V2RuPt (C2/m, No. 12) | ML-DFT-r2SCAN | volume-specific absorption cross-section σ_abs/V of a small sphere in H₂O (400–700 nm): 7.30 μm²/μm³
CrNi4Cd (F-43m) | ML-DFT-r2SCAN | magnitude of the spin polarization at the Fermi level: 23.3 %
GeMn2O(PO4)2 (C2, No. 5), at 300 kelvin | ML-r2SCAN+U | median group velocity of heat-carrying phonons: 2.79 km s⁻¹
K2NaFe3O6 (Cmc21, No. 36) | ML-DFT-r2SCAN | magnetic polarization J: 0.000 T
lithium scandium oxide (LiScO2) (C2/m, No. 12), at 300 kelvin | ML-DFT-r2SCAN | c-axis phonon thermal conductivity k_ph: 4.6 W/m·K
In2Te2Se (P1, No. 1) | ML-r2SCAN+rVV10 | phonon free energy at 298 K: -61 meV/atom
Na2Er2B2TeO10 (P21/c, No. 14), at 300 kelvin | ML-DFT-r2SCAN | τ_median of heat-conducting phonons: 10.8 ps
Ba4As2S (Fd-3m, No. 227) | ML-DFT-r2SCAN | r2SCAN band gap before spin-orbit correction: 1.12 eV
BaLa3Bi (I4mm) | ML-r2SCAN+rVV10 | reflectance at a wavelength of 550 nm: 51.7 %
Cs2TeOF4 (Cmcm) | ML-r2SCAN shifted to the HSE06 gap | threshold energy for direct absorption of 1 per micrometer: 6.65 eV
metatelluric acid (H2TeO4) (P21/c, No. 14) | ML-r2SCAN + spin-orbit coupling | valence-band spin-splitting energy: 0.00 meV
La6CP2 (C2/m, No. 12) | ML-DFT-r2SCAN | mean ε2 over 800–2500 nm (interband only, no Drude term): 22.7